Machine-learning estimates, not calculations

film of Pm-3m YAg(110) on Im-3m Li(110) by surrogate r²SCAN+rVV10 -> separation work 1.4 J/m2
film of Fm-3m PrH2(111) on Pm-3m SrTl(111) by surrogate r²SCAN+rVV10 -> separation work 1 J/m2
film of Pm-3m Sc3InN(110) on Pnma MoGe2(001) by surrogate r²SCAN+rVV10 -> separation work 3 J/m2
Fm-3m SrO(100) on Cmcm AgCuS(010) by surrogate r²SCAN+rVV10 -> separation work 0.4 J/m2
Pm-3n Nb3Au(110) on P63/mmc Ti(10-11) by surrogate r²SCAN+rVV10 -> separation work 4.4 J/m2
film of I-42m V3S(100) on Cmcm YGe(111) by surrogate r²SCAN+rVV10 -> separation work 2.6 J/m2
film of I41/amd YPO4(100) on Fm-3m Mg2Si(110) by surrogate r²SCAN+rVV10 -> separation work 1.3 J/m2
P63/mmc Zr2InN(0001) on Fm-3m Co2MnAl(100) by surrogate r²SCAN+rVV10 -> separation work 4.6 J/m2
film of P21/m HfSe3(001) on Fd-3m La2Hf2O7(110) by surrogate r²SCAN+rVV10 -> separation work 0.3 J/m2
film of P63/mmc Ti2AlC(0001) on Cmce P(010) by surrogate r²SCAN+rVV10 (remark: this method failed a lab check: work of separation) -> separation work 3.5 J/m2
film of I4/mmm Gd2BiO2(101) on R-3m Sb2Te3(0001) by surrogate r²SCAN+rVV10 (remark: this method failed a lab check: work of separation) -> separation work 0.6 J/m2
film of C2/m Ni3Sn4(100) on I4/mmm VNi3(101) by surrogate r²SCAN+rVV10 -> separation work 4.4 J/m2
film of Pm-3n Mo3Ge(111) on I41/amd YPO4(100) by surrogate r²SCAN+rVV10 (remark: this method failed a lab check: work of separation) -> separation work 1.2 J/m2
film of R3m BaTiO3(11-20) on Ia-3 La2O3(110) by surrogate r²SCAN+rVV10 -> separation work 1.3 J/m2
film of Cmcm ScSi(001) on Pnma Li3PO4(100) by surrogate r²SCAN+rVV10 (remark: this method failed a lab check: work of separation) -> separation work 1.1 J/m2
film of P42/mnm RuO2(100) on R3c BiFeO3(11-20) by surrogate r²SCAN+rVV10 (remark: this method failed a lab check: work of separation) -> separation work 2.6 J/m2
film of Fm-3m Yb(110) on P63/mmc Dy(10-10) by surrogate r²SCAN+rVV10 -> separation work 1.8 J/m2
film of Fddd TiSi2(001) on R-3m GaGeTe(0001) by surrogate r²SCAN+rVV10 (remark: this method failed a lab check: work of separation) -> separation work 0.6 J/m2
Pm-3m ScAl3(110) on P63/mcm Zr5Al3C(10-10) by surrogate r²SCAN+rVV10 -> separation work 2.5 J/m2
film of Pm-3m Ni3Ge(100) on Pm-3m LuPd(110) by surrogate r²SCAN+rVV10 -> separation work 4.2 J/m2
film of Fm-3m Pt(111) on P3112 V6C5(0001) by surrogate r²SCAN+rVV10 -> separation work 5 J/m2
film of P6/mmm TaB2(10-12) on R-3m CaGa2As2(11-20) by surrogate r²SCAN+rVV10 (remark: this method failed a lab check: work of separation) -> separation work 2.3 J/m2
CuZn(110)/Ga2O3(11−20) (corundum structure) interface by surrogate r²SCAN+rVV10 (remark: this method failed a lab check: a work of adhesion's change between two substrates) -> ideal work of separation (W_sep) 1.5 J/m2
P-3m1 PtTe2(0001) on C2/m Ni3Sn4(20-1) by surrogate r²SCAN+rVV10 -> separation work 1 J/m2